# A fitted model's guesses for real and hypothetical materials

At the ML-r2SCAN+U level, Mn₅Ti₄O₁₂ (manganese titanium oxide) (space group P-1, #2) shows an electron band mass of 4.9 m0.

According to ML-r²SCAN, AlBO₄Sr (space group Ccc2, #37) has an electron band mass of 0.50 m0.

At the ML-r²SCAN level, ScKWO₄ (scandium potassium tungsten oxide) (space group P2₁/m, #11) shows an electron band mass of 2.18 m0.

At the ML-r²SCAN level, Sc6Ga2Se9O3 (space group Cmc21) shows an electron band mass of 1.24 m0.

At the ML-r2SCAN+rVV10 level, Na₂TcBr₆ (sodium technetium bromide) (space group R-3, #148) shows an electron band mass of 4.2 m0.

At the ML-r2SCAN+rVV10 level, SbH₂₅C₂₆Br₃N₅ (space group F222, #22) shows an electron band mass of 5.5 m0.

At the ML-r²SCAN level, CdSc2Se4 (space group I-42d) shows an electron band mass of 1.03 m0.

At the ML-r²SCAN level, Zn8In8Al7BO32 (space group Fmm2) shows an electron band mass of 0.32 m0.

At the ML-r2SCAN+U level, Ca₂MnO₇P₂ (space group P4₂/mnm, #136) shows an electron band mass of 0.61 m0.

According to ML-r2SCAN+rVV10, Rb₂NpPuTe₄ (rubidium neptunium plutonium telluride) (space group P2/m, #10) has an electron band mass of 11.0 m0.

According to ML-r2SCAN+rVV10, InNaPo₂ (space group I4/mcm, #140) has an electron band mass of 0.198 m0.

At the ML-r²SCAN level, Ag4InF7 (space group P-1) shows an electron band mass of 0.51 m0.

According to ML-r2SCAN+rVV10, CdCl₂NO₃Rb (space group P6₃/mmc, #194) has an electron band mass of 2.36 m0.

According to ML-r²SCAN, wadeite-type HfO₉Rb₂Si₃ has an electron band mass of 0.50 m0.

At the ML-r2SCAN+rVV10 level, Rb₂LiSb (rubidium lithium antimonide) (space group Cmcm, #63) shows an electron band mass of 0.219 m0.

At the ML-r2SCAN+rVV10 level, RbNaTl₂Br₄ (rubidium sodium thallium bromide) (space group C2/m, #12) shows an electron band mass of 0.54 m0.